Surrogate-model predictions

With ML-estimated HSE06, we obtain for a defect pair of Be replacing In and Si replacing In in bixbyite In₂O₃ (Ia3̄) (remark: shallow levels aren't counted) a (2+/+) level's depth below the conduction band minimum of 1.71 eV. Calculations on a defect pair of Na replacing Ti and a H interstitial defect in rutile (TiO₂) with surrogate HSE06 yield an E_bind for Fermi level at the host's own trapped hole's level (energy cost of separating the pair) of 0.42 eV. With ML-HSE06, we obtain for a defect pair of La replacing Zr and Si replacing O in baddeleyite (ZrO₂) (remark: shallow levels aren't counted) a (+/0) level relative to the valence band maximum of 3.12 eV. Calculations on a defect pair of Fe replacing Si and a missing Si atom in alpha-quartz SiO₂ with ML-predicted HSE06 yield an E_bind for Fe(Si)• + v(Si)× ⇌ (Fe(Si)–v(Si))• (energy cost of separating the pair) of 1.86 eV. With ML-estimated HSE06, we obtain for a defect pair of B replacing C and a Cu interstitial defect in 4H-SiC an E_bind for neutral pair from neutral constituents (energy cost of separating the pair) of 3.32 eV. Calculations on a defect pair of W replacing Sn and a Li interstitial defect in rutile SnO₂ with ML-HSE06 yield an E_bind for W(Sn)× + Liᵢ• ⇌ (W(Sn)–Liᵢ)• (energy cost of separating the pair) of 0.15 eV. Calculations on a defect pair of Y replacing Hf and a Na interstitial defect in monoclinic HfO₂ (P2₁/c) with ML-estimated HSE06 (remark: shallow levels aren't counted) yield a (0/−) level relative to the valence band maximum of 5.65 eV. Calculations on a defect pair of Ca replacing Mg and P replacing O in periclase (MgO) with surrogate HSE06 (remark: shallow levels aren't counted) yield a (5+/3+) level relative to the valence band maximum of 0.52 eV. With surrogate HSE06, we obtain for Na on La's site next to Sr on La's site in rhombohedral LaAlO3 (R-3c) an E_bind for Na(La)′′ + Sr(La)′ ⇌ (Na(La)–Sr(La))′′′ (energy cost of separating the pair) of -0.25 eV. With ML-predicted HSE06, we obtain for a defect pair of K on a lattice site and a Be interstitial defect in C (Fd3̄m) (remark: shallow levels aren't counted) a (0/−) level relative to the valence band maximum of 2.14 eV. With estimated HSE06, we obtain for a defect pair of N replacing O and Ni replacing Al in theta-Al₂O₃ (remark: shallow levels aren't counted) a (2+/+) level relative to the valence band maximum of 1.23 eV. Calculations on a defect pair of a C interstitial defect and a Cu interstitial defect in Ge-I with surrogate HSE06 yield an E_bind for Cᵢ× + Cuᵢ• ⇌ (Cᵢ–Cuᵢ)• (energy cost of separating the pair) of 0.65 eV. With ML-estimated HSE06, we obtain for a defect pair of Mg replacing Ga and a C interstitial defect in zinc-blende GaAs (F4̄3m) an E_bind for n-type limit, E_F = E_c (energy cost of separating the pair) of 0.14 eV. Calculations on a defect pair of C replacing N and a Ni interstitial defect in wurtzite GaN (P6₃mc) with estimated HSE06 yield an E_bind for C(N)′ + Niᵢ• ⇌ (C(N)–Niᵢ)× (energy cost of separating the pair) of 1.03 eV. With estimated HSE06, we obtain for As on Zn's site next to interstitial F in zinc-blende ZnS (F-43m) an E_bind for p-type limit, E_F = E_v (energy cost of separating the pair) of 0.04 eV. With ML-predicted HSE06, we obtain for Ge on Si's site next to Lu on Si's site in diamond cubic Si (Fd-3m) an E_bind for Ge(Si)× + Lu(Si)′ ⇌ (Ge(Si)–Lu(Si))′ (energy cost of separating the pair) of 0.06 eV. With ML-HSE06, we obtain for a defect pair of Nb replacing B and a H interstitial defect in B1 N1 (F4̄3m) an E_bind for Nb(B)× + Hᵢ′ ⇌ (Nb(B)–Hᵢ)′ (energy cost of separating the pair) of 1.83 eV. Calculations on a defect pair of N replacing S and Si replacing W in 2H-WS₂ (P6₃/mmc) with ML-estimated HSE06 (remark: shallow levels aren't counted) yield a (2−/3−) level relative to the valence band maximum of 1.35 eV. With ML-estimated HSE06, we obtain for a defect pair of La replacing Be and Sc replacing Be in wurtzite BeO (P6₃mc) (remark: shallow levels aren't counted) a (0/−) level relative to the valence band maximum of 8.25 eV. Calculations on a defect pair of As replacing La and O on the La site in hexagonal La₂O₃ (P3̄m1) with ML-estimated HSE06 yield an E_bind for neutral pair from neutral constituents (energy cost of separating the pair) of 1.12 eV. Calculations on La on Zr's site next to interstitial Fe in HfZrO4 (Pc) (an ordered alloy) with ML-HSE06 (remark: shallow levels aren't counted) yield a (−/3−) level relative to the valence band maximum of 5.32 eV. Calculations on As on O's site next to a vacancy of O in beta-Ga2O3 (C2/m) with ML-estimated HSE06 (remark: shallow levels aren't counted) yield a (5+/3+) level's depth below the conduction band minimum of 3.12 eV. With ML-estimated HSE06, we obtain for a defect pair of Cd replacing Si and Mn replacing Si in β-Si₃N₄ (P6₃/m) (remark: shallow levels aren't counted) a (+/0) level relative to the valence band maximum of 0.38 eV. Calculations on H interstitial migration in bulk 2H-MoS₂ (q=-1) with estimated r²SCAN yield a migration barrier of 0.64 eV. With surrogate HSE06, we obtain for a defect pair of Mg replacing In and Sn replacing Ga in Ga1 In1 O4 Zn1 (P2/m) (an ordered alloy) an E_bind for n-type limit, E_F = E_c (energy cost of separating the pair) of 0.36 eV. With ML-HSE06, we obtain for a defect pair of Sn replacing Si and a K interstitial defect in N2 O1 Si2 (Cmc2₁) an E_bind for Sn(Si)× + Kᵢ• ⇌ (Sn(Si)–Kᵢ)• (energy cost of separating the pair) of 0.28 eV.